1. Mg₂CoWO₆ [P2₁2₁2₁]: ML-r2SCAN+U predicted dE_g/d ln V 2.79 eV
2. RaBiGaO₅ [C2/c]: ML-DFT (r2SCAN) predicted dE_g/d ln V -6.19 eV